{"formula": "ZnSeO4", "sg": "P21/c", "xc": "ML-DFT (r2SCAN)", "∂Eg/∂p [meV/GPa]": 20}
{"formula": "C16H13NO3", "sg": "#160", "xc": "ML-r²SCAN+rVV10", "∂Eg/∂p [meV/GPa]": -93}
{"formula": "NiW2O6", "sg": "#43", "xc": "ML-DFT (r2SCAN)", "∂Eg/∂p [meV/GPa]": -12}
{"formula": "ScSiO3", "sg": "P-31m", "xc": "ML-DFT (r2SCAN)", "∂Eg/∂p [meV/GPa]": 14}
{"formula": "Ca2YMnS5", "sg": "#36", "xc": "ML-DFT (r2SCAN)", "∂Eg/∂p [meV/GPa]": -19}
{"formula": "ZnAl2Se2S2", "sg": "Pm", "xc": "ML-DFT (r2SCAN)", "∂Eg/∂p [meV/GPa]": 93}
{"formula": "Ge3(PO4)F3", "sg": "#146", "xc": "ML-DFT (r2SCAN)", "∂Eg/∂p [meV/GPa]": -51}
{"formula": "Cu2C3N3Sc3I2", "sg": "#36", "xc": "ML-DFT (r2SCAN)", "∂Eg/∂p [meV/GPa]": -16}
{"formula": "Y2TeO6", "sg": "#19", "xc": "ML-DFT (r2SCAN)", "∂Eg/∂p [meV/GPa]": 41}
{"formula": "Cr4Sb2O9", "sg": "#165", "xc": "ML-r²SCAN+U", "∂Eg/∂p [meV/GPa]": 3}
{"formula": "C6H4BO2Li", "sg": "#15", "xc": "ML-r²SCAN+rVV10", "∂Eg/∂p [meV/GPa]": -142}
{"formula": "Y2GeTe4", "sg": "#227", "xc": "ML-r²SCAN+rVV10", "∂Eg/∂p [meV/GPa]": -91}
{"formula": "Mg2LaNbO6", "sg": "#225", "xc": "ML-DFT (r2SCAN)", "∂Eg/∂p [meV/GPa]": 9}
{"formula": "LiPdFeF6", "sg": "P321", "xc": "ML-r²SCAN+U", "∂Eg/∂p [meV/GPa]": -12}
{"formula": "Ba2Ca(AlO3)2", "sg": "#166", "xc": "ML-DFT (r2SCAN)", "∂Eg/∂p [meV/GPa]": 46}
{"formula": "Ho3AgSiS7", "sg": "#173", "xc": "ML-DFT (r2SCAN)", "remark": "4f levels left out", "∂Eg/∂p [meV/GPa]": -32}
{"formula": "C9H6CoN6O2", "sg": "#12", "xc": "ML-r²SCAN+rVV10", "∂Eg/∂p [meV/GPa]": -19}
{"formula": "HgGe3Te2Se", "sg": "P21", "xc": "ML-r²SCAN+rVV10", "∂Eg/∂p [meV/GPa]": -77}
{"formula": "SiMn2S4", "sg": "Pnnm", "xc": "ML-DFT (r2SCAN)", "∂Eg/∂p [meV/GPa]": -61}
{"formula": "Mg3PrBi3", "sg": "P213", "xc": "ML-r²SCAN+rVV10", "remark": "4f levels left out", "∂Eg/∂p [meV/GPa]": -20}
{"formula": "Ca3La3BiB2O12", "sg": "#62", "xc": "ML-DFT (r2SCAN)", "∂Eg/∂p [meV/GPa]": -1}
{"formula": "CaYVTeO8", "sg": "P1", "xc": "ML-DFT (r2SCAN)", "∂Eg/∂p [meV/GPa]": 11}
{"formula": "Mg2AlGaBi2S8", "sg": "I4/mmm", "xc": "ML-r²SCAN+rVV10", "∂Eg/∂p [meV/GPa]": -16}
{"formula": "MgMnScO4", "sg": "C2", "xc": "ML-r²SCAN+U", "∂Eg/∂p [meV/GPa]": -3}
{"formula": "Ba3CoO5", "sg": "P4/ncc", "xc": "ML-DFT (r2SCAN)", "∂Eg/∂p [meV/GPa]": -24}
{"formula": "Tm2Ag2Ti3O10", "sg": "I4/mmm", "xc": "ML-DFT (r2SCAN)", "remark": "4f levels left out", "∂Eg/∂p [meV/GPa]": -23}
{"formula": "NaSrLiS4", "sg": "#7", "xc": "ML-r²SCAN+rVV10", "∂Eg/∂p [meV/GPa]": -7}
{"formula": "SrBAlS4", "sg": "P21/m", "xc": "ML-r²SCAN+rVV10", "∂Eg/∂p [meV/GPa]": -22}
{"formula": "ScZn2TaN4", "sg": "#1", "xc": "ML-DFT (r2SCAN)", "∂Eg/∂p [meV/GPa]": 3}
{"formula": "Ag3TaO4", "sg": "P4122", "xc": "ML-DFT (r2SCAN)", "∂Eg/∂p [meV/GPa]": -4}
{"formula": "KNa7Sn2Se8", "sg": "#56", "xc": "ML-DFT (r2SCAN)", "∂Eg/∂p [meV/GPa]": 53}
{"formula": "AuScS2", "sg": "R-3m", "xc": "ML-r²SCAN+rVV10", "∂Eg/∂p [meV/GPa]": -55}